Surrogate-model predictions for real and hypothetical materials

Within ML-DFT (r2SCAN), amorphous Sr48Si44Al8 oxynitride with 18% N (remark: a learned potential made the glass) is found to have an estimated Eg including tail states of 3.2 eV.
amorphous As21Bi22Te57 was studied in ML-hybrid DFT (HSE06) (remark: a learned potential made the glass), where its estimated Eg (without band tails) equals 1.3 eV.
amorphous Y38Al22Si22La18 oxide was studied in ML-DFT (r2SCAN) (remark: a learned potential made the glass), where its estimated Eg including tail states equals 4.4 eV.
Within ML-DFT (r2SCAN), amorphous Al₂O₃–MgO–SiO₂ (22.7 mol% Al₂O₃, 41.7 mol% MgO, 35.6 mol% SiO₂) (remark: a learned potential made the glass) is found to have an estimated Eg including tail states of 4.1 eV.
Within ML-hybrid DFT (HSE06), amorphous Ta₀.₇₄Si₀.₂₆O₂.₀₃N₀.₂₃ (remark: a learned potential made the glass) is found to have an estimated Eg including tail states of 4.0 eV.
Within ML-r2SCAN+D3, amorphous Ge₄₇As₁₄Te₃₉ (at.%) (remark: a learned potential made the glass) is found to have an estimated Eg (without band tails) of 1.0 eV.
amorphous Si93Mg7 oxide was studied in ML-DFT (r2SCAN) (remark: a learned potential made the glass), where its estimated Eg including tail states equals 4.9 eV.
amorphous SiO₂–Y₂O₃–Al₂O₃ (75 mol% SiO₂, 21.9 mol% Y₂O₃, 3.1 mol% Al₂O₃) was studied in ML-DFT (r2SCAN) (remark: a learned potential made the glass), where its estimated Eg including tail states equals 4.7 eV.
amorphous SiO₂–Sc₂O₃ (89.5 mol% SiO₂, 10.5 mol% Sc₂O₃) was studied in ML-DFT (r2SCAN) (remark: a learned potential made the glass), where its estimated Eg including tail states equals 4.5 eV.
Within ML-hybrid DFT (HSE06), amorphous Ga₁₈Sb₆Te₅₃Se₂₃ (at.%) (remark: a learned potential made the glass) is found to have an estimated Eg (without band tails) of 1.4 eV.
amorphous Si₄₁Sb₂₁Se₁₆S₂₂ (at.%) was studied in ML-hybrid DFT (HSE06) (remark: a learned potential made the glass), where its estimated Eg (without band tails) equals 1.9 eV.
Within ML-hybrid DFT (HSE06), amorphous Ge34Ga5Se29Te32 (remark: a learned potential made the glass) is found to have an estimated Eg (without band tails) of 1.5 eV.
amorphous Si₀.₆₇Sc₀.₁₉Sr₀.₁₄O₁.₂₆N₀.₃₄ was studied in ML-DFT (r2SCAN) (remark: a learned potential made the glass), where its estimated Eg including tail states equals 3.5 eV.
Within ML-hybrid DFT (HSE06), amorphous Ge19Ga9Sb72 (remark: a learned potential made the glass) is found to have an estimated Eg (without band tails) of 1.3 eV.
amorphous SiO₂–La₂O₃–MgO (64 mol% SiO₂, 16.3 mol% La₂O₃, 19.8 mol% MgO) was studied in ML-hybrid DFT (HSE06) (remark: a learned potential made the glass), where its estimated Eg including tail states equals 5.7 eV.
Within ML-r2SCAN+D3, amorphous Si₁₁Sb₁₂Te₆₆Se₁₁ (at.%) (remark: a learned potential made the glass) is found to have an estimated Eg (without band tails) of 1.1 eV.